Machine-learning estimates, not calculations

formula	functional	remark	interface separation energy [J/m2]
hexagonal Al5C3N(0001) with a cubic PtAl(111) overlayer	ML-r2SCAN+rVV10	this method failed a lab check: work of separation	1.84
trigonal ZrS2(0001) with an orthorhombic SrSi6N8(010) overlayer	ML-r2SCAN+rVV10	-	0.35
orthorhombic PtO2(010) with a fcc Cu(110) overlayer	ML-r2SCAN+rVV10	this method failed a lab check: work of separation	3.21
α-Mg3Sb2(10-11) with a hexagonal GaN(10-10) overlayer	ML-r2SCAN+rVV10	-	1.38
orthorhombic TiGe2(111) with a tetragonal V8N(110) overlayer	ML-r2SCAN+rVV10	-	3.89
R-3m Bi4Se3(0001) on R-3m Ge4As2Te7(0001)	ML-r2SCAN+rVV10	this method failed a lab check: work of separation	0.37
tetragonal TiGa3(001) with an orthorhombic Pd3Te2(021) overlayer	ML-r2SCAN+rVV10	-	2.56
rhombohedral InSe(0001) with a cubic ZnSe(111)A overlayer	ML-r2SCAN+rVV10	-	0.34
hexagonal Zr5Ge3(0001) with an α-Ti3AlC2(0001) overlayer	ML-r2SCAN+rVV10	-	3.69
monoclinic MgMoO4(110) with an α-Pt2Si(112) overlayer	ML-r2SCAN+rVV10	this method failed a lab check: work of separation	0.44
Fm-3m Ac(100) on Pm-3m VRh3(100)	ML-r2SCAN+rVV10	-	3.28
layered LiNbO2(0001) with an orthorhombic ScGe(001) overlayer	ML-r2SCAN+rVV10	this method failed a lab check: work of separation	0.93
cubic V3Sb(110) with a TiSi2(021) [Cmcm] overlayer	ML-r2SCAN+rVV10	-	4.95
Fm-3m NaI(100) on P4/mbm RbAlF4(001)	ML-r2SCAN+rVV10	-	0.14
P-3m1 ZrTe2(0001) on I4/mcm Fe2B(101)	ML-r2SCAN+rVV10	-	0.92
cubic Li3Sb(111) with a bcc Nb(111) overlayer	ML-r2SCAN+rVV10	this method failed a lab check: work of separation	1.81